Machine-learning estimates, not calculations

cubic diamond (carbon), Ge-Be pair (Ge_C–Be_i) | surrogate HSE06 hybrid DFT | E_bind for EF = Ev + Eg/2 (energy released on pairing) -0.12 eV
h-BN in P63/mmc, Be on B's site next to Hf on B's site | ML-estimated HSE06 hybrid DFT | E_bind for neutral defects (energy released on pairing) 4.61 eV
GaAs (gallium monoarsenide), F-vacancy pair (F_As–v_Ga) | surrogate HSE06 hybrid DFT | E_bind for F_As^{+2} + v_Ga^{-3} -> (F_As–v_Ga)^{-1} (energy released on pairing) 2.96 eV
α-aluminum(III) oxide in No. 167, Fe-H pair (Fe_Al–H_i) | surrogate HSE06 hybrid DFT | E_bind for neutral defects (energy released on pairing) 3.04 eV
ZnSe (zinc monoselenide), Sn-F pair (Sn_Zn–F_i) | ML-estimated HSE06 hybrid DFT | E_bind for Sn_Zn^{+2} + F_i^{-1} -> (Sn_Zn–F_i)^{+1} (energy released on pairing) 1.01 eV
o-hafnium(IV) oxide in No. 29, Li-Li pair (Li_i–Li_i) | surrogate HSE06 hybrid DFT | E_bind for Li_i^{-1} + Li_i^{-1} -> (Li_i–Li_i)^{-2} (energy released on pairing) 0.38 eV
2H-tungsten(IV) selenide in No. 194, As-Nb pair (As_Se–Nb_W) | ML-predicted HSE06 hybrid DFT | E_bind for neutral defects (energy released on pairing) 0.2 eV
argutite (germanium(IV) oxide), Be-Zn pair (Be_Ge–Zn_Ge) | ML-HSE06 hybrid DFT | E_bind for Be_Ge^{-1} + Zn_Ge^{0} -> (Be_Ge–Zn_Ge)^{-1} (energy released on pairing) 1.18 eV
HfZrO4 in Pc, interstitial Co next to interstitial K, an ordered alloy | ML-HSE06 hybrid DFT | E_bind for Co_i^{+3} + K_i^{+1} -> (Co_i–K_i)^{+4} (energy released on pairing) -0.29 eV
alpha-quartz silicon(IV) oxide in No. 154, I-O pair (I_O–O_i) | surrogate HSE06 hybrid DFT | E_bind for neutral defects (energy released on pairing) 4.79 eV
hexagonal lanthanum sesquioxide, Cl-vacancy pair (Cl_O–v_O) | surrogate HSE06 hybrid DFT | E_bind for Cl_O^{+1} + v_O^{+1} -> (Cl_O–v_O)^{+2} (energy released on pairing) 0.06 eV
MgO (magnesium monoxide), As-In pair (As_O–In_Mg) | ML-predicted HSE06 hybrid DFT | E_bind for As_O^{+3} + In_Mg^{+1} -> (As_O–In_Mg)^{+4} (energy released on pairing) -1.17 eV
diamond-cubic Ge in Fd-3m, B on Ge's site next to interstitial F | ML-predicted HSE06 hybrid DFT | E_bind for p-type limit, EF = Ev (energy released on pairing) 0.72 eV
monoclinic zirconium(IV) oxide in No. 14, Ba-Re pair (Ba_Zr–Re_Zr) | ML-predicted HSE06 hybrid DFT | E_bind for Ba_Zr^{-2} + Re_Zr^{+1} -> (Ba_Zr–Re_Zr)^{-1} (energy released on pairing) 0.69 eV
sphalerite (zinc monosulfide), Sn-N pair (Sn_Zn–N_i) | estimated HSE06 hybrid DFT | E_bind for neutral defects (energy released on pairing) 1.44 eV
zinc-blende Si0.5Ge0.5 in No. 216, Lu-vacancy pair (Lu_Ge–v_Ge), an ordered alloy | ML-HSE06 hybrid DFT | E_bind for n-type limit, EF = Ec (energy released on pairing) 0.6 eV